Q: What does ML-r²SCAN with HSE06 band edges give for Au2Bi on Si(111), with segregated Ti (remark: this method failed a lab check)?
A: The n-SBH is 0.52 eV.

Q: What does ML-r²SCAN with HSE06 band edges give for La3In on 4H-SiC(0001) (remark: this method failed a lab check)?
A: The n-SBH is 1.09 eV.

Task: estimate the ML-r²SCAN with HSE06 band edges result for V on diamond(111) (remark: this method failed a lab check).
Answer: n-SBH 4.07 eV

Task: estimate the ML-r²SCAN with HSE06 band edges result for Sc$_{3}$RuC$_{4}$/diamond (001) (remark: this method failed a lab check).
Answer: n-SBH 4.05 eV